Values estimated by a neural network for possibly hypothetical materials (not calculations):

We ran ML-DFT (r2SCAN) on a dilute La solute in Cu (space group Fm-3m) and found that its E_sol relative to the pure solute element is 2.32 eV.
We ran ML-DFT (r2SCAN) on an isolated Ni solute atom in Ru (space group #194) and found that its E_sol relative to the pure solute element is 0.51 eV.
When an isolated Ga solute atom in body-centered tetragonal In is calculated with ML-DFT (r2SCAN), the E_sol relative to the pure solute element is 0.41 eV.
We ran ML-DFT (r2SCAN) on an isolated Sn solute atom in La (space group #194) and found that its E_sol relative to the pure solute element is -1.78 eV.
We ran ML-DFT (r2SCAN) on an isolated Mg solute atom in Ir (space group #225) and found that its E_sol relative to the pure solute element is -0.77 eV.
We ran ML-DFT (r2SCAN) on an isolated Nb solute atom in Mo and found that its E_sol relative to the pure solute element is -0.48 eV.
We ran ML-DFT (r2SCAN) on a dilute Al solute in Sn (space group I41/amd) and found that its E_sol relative to the pure solute element is 0.38 eV.
When an isolated Sc solute atom in Au is calculated with ML-DFT (r2SCAN), the E_sol relative to the pure solute element is -2.52 eV.
When an isolated Ca solute atom in Pt is calculated with ML-DFT (r2SCAN), the E_sol relative to the pure solute element is -2.30 eV.
We ran ML-DFT (r2SCAN) on an isolated Mo solute atom in Hf (space group #194) and found that its E_sol relative to the pure solute element is 1.16 eV.
We ran ML-DFT (r2SCAN) on an isolated Pd solute atom in Mn (space group #229) and found that its E_sol relative to the pure solute element is -0.63 eV.
We ran ML-DFT (r2SCAN) on an isolated Au solute atom in Ta (space group #229) and found that its E_sol relative to the pure solute element is -0.37 eV.
When an isolated Sn solute atom in Pd is calculated with ML-DFT (r2SCAN), the E_sol relative to the pure solute element is -2.04 eV.
We ran ML-DFT (r2SCAN) on an isolated Ru solute atom in Zr (space group #194) and found that its E_sol relative to the pure solute element is 0.43 eV.
When an isolated Au solute atom in Cr (space group #229) is calculated with ML-DFT (r2SCAN), the E_sol relative to the pure solute element is 1.01 eV.
We ran ML-DFT (r2SCAN) on an isolated Rh solute atom in W and found that its E_sol relative to the pure solute element is 0.97 eV.
When a dilute Ag solute in Bi (space group R-3m) is calculated with ML-r2SCAN+rVV10, the E_sol relative to the pure solute element is 1.09 eV.